Machine-learning estimates, not calculations

[estimated DFT-HSE06] diamond cubic Si (Fd-3m), Sn on Si's site next to interstitial vanadium (V, which isn't a vacancy): binding energy (positive if they attract) (Fermi level at mid-gap) = 0.17 eV
[ML-estimated HSE06] hexagonal GaN, nearest-neighbor pair of substitutional Sc on the Ga sublattice and K on the Ga site: binding energy with the Fermi level at the valence band's top = 0.09 eV
[estimated HSE06] α-quartz SiO2 (P3221), Ca_Si-Hf_Si complex: binding energy, neutral complex from neutral partners = 1.28 eV
[estimated HSE06] α-Al2O3, Te on O's site next to Te on O's site: binding energy (positive if they attract) (between neutral defects) = 0.52 eV
[ML-HSE06] 2H-AlN, single Mn atom replacing Al adjacent to one Si atom in place of a host Al atom: binding energy evaluated at the conduction band's bottom = 0.55 eV
[ML-HSE06] 4H-SiC, interstitial beryllium beside fluorine in place of one carbon atom: binding energy (positive if they attract) (F_C(0) + Be_i(0) → F_C–Be_i(0)) = 2.18 eV
[surrogate HSE] monoclinic HfO2, complex formed by Mn at an interstitial site and vanadium at an interstitial site: binding energy (positive if they attract) (Mn_i(0) + vanadium_i(0) → Mn_i–vanadium_i(0)) = 0.76 eV
[ML-estimated HSE06] m-ZrO2, Nb replacing a Zr atom next to a Zr atom at an interstitial site: binding energy associated with Nb_Zr(-1) + Zr_i(0) → Nb_Zr–Zr_i(-1) = 1.03 eV
[estimated HSE06] β-Ga2O3 (C2/m), Mo substituting for Ga in the first coordination shell of a single Ga atom replacing O: complex binding energy, Ga_O(+5) + Mo_Ga(+2) → Ga_O–Mo_Ga(+7) = -2.11 eV
[ML-HSE06] zinc-blende GaAs (F-43m), single Sn atom replacing Ga next to the Fe_i defect: binding energy of the neutral pair = 0.01 eV
[surrogate HSE06] HfZrO4 (Pc), F on O's site next to interstitial Co, an ordered alloy: binding energy with the Fermi level at the host's own trapped hole's level = -0.91 eV